ML-r2SCAN meta-GGA gives crystalline NbTaW2 on amorphous Al2O3 (remark: a learned potential made the glass) an unrelaxed interfacial separation energy per unit area of 2.92 J/m2.
ML-HSE06 hybrid DFT predicts that BaSi2Ge (P-1) has a predicted band gap of 0.00 eV.
ML-r2SCAN meta-GGA gives a dilute Mn solute in Zr (P63/mmc) a heat of solution with respect to the pure elemental solute of 0.36 eV.
ML-r2SCAN+rVV10 gives 2L-TaPd2Te3 (remark: this method failed a lab check) a separation energy per unit area of 0.367 J/m2.